Machine-learning estimates for possibly hypothetical materials (not first-principles results):

## As1 Be1 P1 Si1 [I2₁2₁2₁], P vacancy (V_P)
ML-DD-RSH-CAM results
remark: further charges may be stable
ε(0/+1) − Ev: 0.95 eV

## ordered Mg₂Ge₀.₅Si₀.₅ [P4/mmm], (001) slab
an ML model of the study of adsorption in HSE06+D4 (starting from r2SCAN's structures) results
nitrogen adsorption energy E_ads at the HSE06-D4 level: 0.44 eV

## PdSc3O6 [R-3], at 300 K
ML-r2SCAN results
κL (isotopically pure): 10.6 W/m·K

## ordered Ba₀.₄Ca₀.₆P₂C₂ [Pmm2]
ML-PBEsol results
room-temperature resistivity: 31.8 micro-ohm cm